Surrogate-model predictions

compound, symmetry, system, functional, migration barrier [eV]
AlN, P63mc, "Ge on interstitial sites in the -2 charge state, wurtzite", ML-estimated HSE06, 1.63